Machine-learning estimates for materials that may not exist

Calculations on the (10-2) surface of C13H9BrOS (space group P21) with ML-r²SCAN+U+rVV10 yield a surface energy of 0.1 J/m2.

With ML-r²SCAN, we obtain for the interface between crystalline W3ZrC4 and a-ZrO2, interfacial oxygen 4.5 nm⁻² (remark: a learned potential made the glass; this method failed a lab check) an effective work function of 4.0 eV.

Calculations on BaRhIn (space group C2/m) with ML-HSE yield an estimated band gap of 0.0 eV.

With ML-r²SCAN, we obtain for ZrNb2V2B11Mo5 (space group P4bm) an estimated band gap of 0.0 eV.

Calculations on Mg3FeO4 (space group C2/m) with ML-r²SCAN+U (remark: without LO-TO splitting) yield a highest zone-center phonon of 599 cm-1.

With ML-r²SCAN+rVV10, we obtain for amorphous Ta60La25Si15 oxide (remark: a learned potential made the glass) a density of 6.7 g/cm³.

Calculations on largely disordered IrW on amorphous ZrO2 with 4.5 O/nm² between them with ML-r²SCAN (remark: a learned potential made the glass) yield a unrelaxed work of separation of 3.3 J/m².

Calculations on In(101) on PbF2(110) (fluorite structure) with ML-r²SCAN+rVV10 with HSE06 band edges yield an electron barrier of 2.0 eV.

Calculations on Co3Zn (space group Pnma) with ML-r²SCAN yield a bulk modulus of 173 GPa.

With ML-HSE, we obtain for the (001) surface of Pa6NpN12 (space group Ccce) (from the bulk band edges) an ionization potential of 5.1 eV.

With ML-r²SCAN+rVV10, we obtain for CrMo2Rh3S12 (space group P-6m2) (remark: without LO-TO splitting) a highest zone-center phonon of 447 cm-1.

With ML-r²SCAN, we obtain for Al2SiSe (space group P-4m2) an electronic permittivity by r2SCAN of 9.